A fitted model's guesses for possibly hypothetical materials (not first-principles results).

ML-DFT (r2SCAN) run on YNbO4 [P32] finished: estimated E_gap = 4.12 eV
ML-DFT (r2SCAN) run on KNb2As2Se2 [P31m] finished: heat of formation = -0.88 eV/atom
ML-DFT (r2SCAN) run on AcReTe2Rh2Pb2 [Pmm2], (010) slab finished: work function = 3.70 eV
ML-r2SCAN+rVV10 run on KCuIn2S4 [R3m] finished: hole effective mass = 1.36 m0
ML-r2SCAN+U run on NiHf(BO3)2 [P2/c], single Hf ↔ B site swap, charge: 0 finished: total energy change on exchanging the positions of two nearby atoms = 3.32 eV
ML-r2SCAN+rVV10 with HSE06 band edges run on Fm-3m CaO(100) on I-42d CuInTe2(110), fit 2 finished: valence band offset of CaO with respect to CuInTe2 = -1.88 eV
ML-r2SCAN+rVV10 with HSE06 band edges run on Rh(001) coating on LaScO3(010) finished: n-type Schottky barrier height = 3.37 eV
ML-HSE06 + spin-orbit coupling run on AlP/Al0.875Ga0.125As on In0.6875Ga0.3125P(001) (remark: this method failed a lab check) finished: valence band offset of AlP with respect to Al0.875Ga0.125As = -0.36 eV